* La8Cu7AgGe4 (C2/c): ML-r²SCAN plasma frequency along the direction where it is lowest 1.23 eV
* Pt₉Mn₂Sb (P4/mmm): ML-r²SCAN density of states at the Fermi energy including spin-orbit interaction 0.644 per eV per atom